Machine-learning estimates, not calculations

Pd3Sn(111) [Pm-3m] on top of Hf2N2S(0001) [P-3m1] by ML-predicted r2SCAN+rVV10 (remark: this method failed a lab check: work of separation) -> interfacial work of separation 1.43 J/m^2
TiAl(110) [P4/mmm] on top of CoPt(001) [P4/mmm] by ML-predicted r2SCAN+rVV10 -> interfacial work of separation 4.51 J/m^2
ScPt(110) [Pm-3m] on top of CsPbCl3(110) [Pm-3m] by ML-predicted r2SCAN+rVV10 (remark: this method failed a lab check: work of separation) -> interfacial work of separation 1.07 J/m^2
Hf(0001) [P6_3/mmc] on top of CdSe(0001)A [P6_3mc] by ML-predicted r2SCAN+rVV10 (remark: this method failed a lab check: work of separation) -> interfacial work of separation 2.56 J/m^2
Hf2Si(101) [I4/mcm] on top of IrSi(011) [Pnma] by ML-predicted r2SCAN+rVV10 -> interfacial work of separation 3.79 J/m^2
CuS2(100) [Pa-3] on top of InP(100) [F-43m] by ML-predicted r2SCAN+rVV10 (remark: this method failed a lab check: work of separation) -> interfacial work of separation 1.65 J/m^2
SrIn2O4(001) [Pnma] on top of NaF(100) [Fm-3m] by ML-predicted r2SCAN+rVV10 -> interfacial work of separation 0.82 J/m^2
C2/m NbTe2(20-1) on R-3 ScCl3(0001) by ML-predicted r2SCAN+rVV10 (remark: this method failed a lab check: work of separation) -> interfacial work of separation 0.22 J/m^2
RhTe(10-10) [P6_3/mmc] on top of Sr3GeO(100) [Pnma] by ML-predicted r2SCAN+rVV10 (remark: this method failed a lab check: work of separation) -> interfacial work of separation 1.3 J/m^2
Fm-3m Ag(110) on I41/amd Mo2N(001) by ML-predicted r2SCAN+rVV10 -> interfacial work of separation 2.2 J/m^2
HgIn(10-14) [R-3m] on top of HfSiO4(110) [I4_1/amd] by ML-predicted r2SCAN+rVV10 (remark: this method failed a lab check: work of separation) -> interfacial work of separation 0.4 J/m^2
Fm-3m La(111) on R32 Ni3S2(01-12) by ML-predicted r2SCAN+rVV10 -> interfacial work of separation 3.11 J/m^2